Calculated results with some random noise added

With approximate r2SCAN, we obtain for interstitial Br atoms, q = +1 in BN (zinc-blende) a hopping barrier for long-range diffusion (in all three dimensions) of 5.93 eV. Calculations on vacancy-mediated Cu_Zn (V_Zn partner) [-3] in ZnSe [F-43m] (zinc-blende) with approximate r2SCAN (remark: The guest and the vacancy have formal charges of one sign, so they may repel, and be kept together only by the definition) yield a hopping barrier for long-range diffusion (in all three dimensions) of 0.88 eV.